Surrogate-model predictions

1. cubic Y2O3 [Ia-3], nearest-neighbor pair of a Ta_Y substitution and a Sr atom occupying an Y site: ML-predicted HSE06 complex binding energy for total charge -1 0.2 eV
2. diamond-cubic Ge [Fd-3m], Ga on Ge's site next to Te on Ge's site: ML-predicted HSE06 binding energy associated with Ga_Ge(-1) + Te_Ge(+2) → Ga_Ge–Te_Ge(+1) 0.83 eV
3. monoclinic ZrO2, first-neighbour pair formed by substitutional Zn on the Zr site and Sr at a site normally held by Zr: ML-HSE06 binding energy associated with Sr_Zr(-2) + Zn_Zr(-2) → Sr_Zr–Zn_Zr(-4) -0.39 eV
4. HfO2 [Pca21], complex of Lu replacing a Hf atom and a P_Hf substitution: ML-estimated HSE06 binding energy (positive if they attract) (between neutral defects) 4.33 eV
5. 2H-WS2, nearest-neighbor pair of a La atom occupying a W site and C substituting for S: estimated HSE06 binding energy for E_F pinned at the valence band's top 1.37 eV
6. bixbyite In2O3, substitutional Ca on the In site and Ca at a site normally held by In on neighbouring sites: surrogate HSE06 binding energy of the pair in charge state 0 0.9 eV
7. anatase TiO2 [I41/amd], nearest-neighbour configuration of a single Te atom replacing O and the Ti monovacancy: ML-HSE06 association energy for Te_O(+2) + v_Ti(0) → Te_O–v_Ti(+2) 4.31 eV
8. tetragonal SrTiO3 [I4/mcm], Y atom occupying a Ti site beside Al at a Ti site: ML-predicted HSE06 binding energy associated with Al_Ti(+1) + Y_Ti(-1) → Al_Ti–Y_Ti(0) 0.29 eV
9. beta-Si3N4, P occupying one Si site paired with a single Sr atom replacing Si at nearest-neighbour distance: ML-estimated HSE06 E_B (neutral) 4.54 eV
10. rock-salt MgO, K on Mg's site next to Sr on Mg's site: estimated HSE06 reaction energy gain for K_Mg(+1) + Sr_Mg(0) → K_Mg–Sr_Mg(+1) 0.24 eV
11. CuAu-I ordered InGaAs2 [P-4m2], complex of an extra, interstitial Co atom and a Mn interstitial, an ordered alloy: ML-HSE06 binding energy of the neutral pair 0.34 eV
12. wurtzite AlN, S occupying one N site paired with an interstitial C atom at nearest-neighbour distance: surrogate HSE06 complex binding energy, S_N(+1) + C_i(-2) → S_N–C_i(-1) 1.71 eV
13. 4H-SiC, O occupying one C site paired with interstitial Be at nearest-neighbour distance: ML-HSE06 binding energy for O_C(+2) + Be_i(+2) → O_C–Be_i(+4) -2.09 eV
14. α-quartz SiO2, Na on the Si sublattice adjacent to the N-on-O substitution: ML-predicted HSE06 binding energy in the neutral charge state 3.61 eV
15. cubic BN, Ga on B's site next to Nb on B's site: ML-HSE06 neutral binding energy 0.32 eV
16. β-Ga2O3, Hf on Ga's site next to interstitial Co: ML-estimated HSE06 neutral complex dissociation energy -0.49 eV